crystal & symmetry & functional & average interband ε₂ between 800 and 2500 nm \\
\hline
Co9Si4Sn2Sb6 & R-3m & ML-r2SCAN meta-GGA & 24 \\
tetragonal Sr$_{2}$PdCu$_{3}$As$_{4}$ & P$\bar{4}$m2 & ML-r2SCAN meta-GGA & 31 \\
Sr2CaAu4Sn3 & P-4m2 & ML-r2SCAN meta-GGA & 27 \\
tetragonal Zr$_{3}$Ti$_{3}$GaSb & I4/m & ML-r2SCAN meta-GGA & 37 \\
tetragonal Ti$_{15}$V$_{16}$Ru$_{5}$O$_{4}$ & P4/mmm & ML-r2SCAN meta-GGA & 44 \\
monoclinic RhGeO$_{4}$ & C2/m & ML-r2SCAN+rVV10 & 4 \\
rhombohedral La$_{3}$Ni$_{7}$Zn$_{2}$ & R$\bar{3}$m & ML-r2SCAN meta-GGA & 48 \\
monoclinic LaTaB$_{2}$O$_{2}$ & Cm & ML-r2SCAN meta-GGA & 11 \\
orthorhombic Mg$_{2}$VSi$_{3}$ & Fmmm & ML-r2SCAN meta-GGA & 24 \\
monoclinic Ba$_{3}$Sc$_{2}$Ga$_{4}$ & C2/m & ML-r2SCAN meta-GGA & 25 \\
orthorhombic BaY$_{2}$Ta$_{3}$Al$_{2}$ & Amm2 & ML-r2SCAN meta-GGA & 37 \\
BaMnCuN2 & I-4m2 & ML-r2SCAN meta-GGA & 9 \\